Q: What does ML-DFT-r2SCAN give for SiO2/HfO2 (amorphous, oxide dipole layer with Li/B = 75/25) (remark: a learned potential made the glass; this method failed a lab check; the HfO2 is largely crystalline)?
A: The Vth shift is -0.806 V.

Q: What does ML-DFT-r2SCAN give for Ti6Zn7Co6Cu (space group R3m)?
A: The predicted band gap is 0.00 eV.

Q: What does an ML model of a dielectric-dependent hybrid+SOC give for SrZrO3/Sr0.5Pb0.5SnO3 on PbHfO3(001) (remark: this method failed a lab check)?
A: The conduction band offset of Sr0.5Pb0.5SnO3 with respect to SrZrO3 is -1.86 eV.

Q: What does ML-DFT-r2SCAN give for a (110)-oriented tetragonal Al2Se2Te surface (space group I4_1md)?
A: The valence band maximum below the vacuum level is 5.65 eV.